Estimates, from a fitted model

# ML-estimated bulk modulus B [gigapascals]; ML-estimated formation enthalpy [eV/at.]; ML-estimated thermal conductivity [W/(m K)]; ML-estimated Debye characteristic temperature [K]; ML-estimated Hill shear modulus [GPa]
Al2 Ce1 Cu2 = 88 -0.42 23.4 320 45.6
EuNi0.75Pd2.25B0.32 (Pm-3m) = 122 -0.57 16.7 230 41.9
Tl0.61Fe0.39 = 64 0.28 5.8 170 23.5
K2Gd2Sb2S9 = 30.5 -1.22 0.99 220 15.5
cesium ozonide = 15.9 -0.68 0.85 150 6.2
Zr0.58Ni2Sn2.42 = 120 -0.43 19.3 300 53
Hg1 O6 Si2 V1 = 119 -2.56 3.41 430 54
Zn3Tm1.99Cr0.01Si6O18 = 137 -3.06 3.67 530 60
CsCu0.1Pb1.9Br5 = 12.7 -1.23 0.313 110 6.5
cesium selenide (Fm-3m) = 14.0 -1.31 0.83 110 5.5
CuBi2Se4O12 = 37.1 -1.04 1.52 260 20.2
SmPrO3 = 141 -3.76 2.01 380 63
Ge1 La1 Pd1 = 102 -0.98 5.3 240 30.6
Sr2Cr7O14 = 128 -2.50 3.34 500 65
Zn3P0.17S0.83 = 68 -0.36 2.75 280 31.3
O2 Ti1 Zn2 = 119 -1.86 7.4 420 55
Zn0.8Ba0.2S = 59 -1.30 1.39 310 30.2
Bi2 Fe1 Se4 = 34.8 -0.35 1.15 160 14.9
BaCrHCl4 = 22.7 -1.79 0.92 200 10.1
Ca1 Cr2 Cu2 O8 Zn2 = 141 -1.97 2.99 470 63
BaMnSi2O6 = 77 -3.05 2.12 420 41.4
ScFe3 = 127 -0.18 19.8 430 62
Ga1 Gd1 Pt3 = 162 -0.96 15.7 240 62
K1 O1 Rb1 (P4/nmm) = 28.5 -1.24 1.46 220 10.8
Ca1 Ge3 O9 Ti1 = 115 -2.45 2.38 490 47.0
Lu4.94PdCd8.06 (P6_3/mmc) = 75 -0.41 17.1 210 33.8
Nb0.72Ta0.28 = 174 -0.04 43.9 260 43.1
Ag1 Ir1 = 199 0.28 48.0 280 74
CNiO2.7S0.3 = 99 -1.32 4.19 510 51
Cd1 Pt2 = 189 -0.27 35.5 230 58
Li1 Si1 Tm1 = 66 -0.64 2.81 380 54
Ca1 H2 O5 Se1 = 54 -1.63 1.91 400 26.1